# Machine-learning estimates for known or invented materials

Calculations on amorphous SiO₂/HfO₂ with a mixed-oxide dipole layer (75% In, 25% Ca) with ML-r2SCAN meta-GGA (remark: a learned potential made the glass; this method failed a lab check; the HfO2 is largely crystalline) yield a ΔVt of -0.399 V.
Calculations on largely disordered PtSr on amorphous Al2O3 with ML-r2SCAN meta-GGA (remark: a learned potential made the glass; this method failed a lab check) yield an effective work function of 3.28 eV.
Calculations on single-layer GeS contacted by PtTe₂ with ML-r2SCAN+rVV10 yield an unrelaxed work of adhesion of 0.33 J m⁻².
Calculations on the Sb_Sn defect in SnSeS (P3m1) (in the growth that favours it most) with ML-r2SCAN+rVV10 with HSE06 band edges (remark: further charges may be stable) yield a ΔH_f (E_F = E_VBM + E_g/2) of 0.25 eV.
Calculations on melt-quenched amorphous Al-Ga-Lu-O (cation ratio Al:Ga:Lu = 69:19:12) with ML-r2SCAN+rVV10 (remark: a learned potential made the glass) yield a ρ of 4.47 g/cc.
Calculations on amorphous Ge33As22Se45 with ML-r2SCAN+D3 (remark: a learned potential made the glass) yield an estimated electronic gap not counting tail states of 1.44 eV.
Calculations on a dilute Fe impurity in Hf (P6₃/mmc) with ML-r2SCAN meta-GGA yield a ΔH_sol (elemental solute reference) of 1.12 eV.
Calculations on a stack of two V₂Te monolayers with ML-r2SCAN+rVV10 (remark: this method failed a lab check) yield an energy per unit area required to separate the layers of 0.424 J m⁻².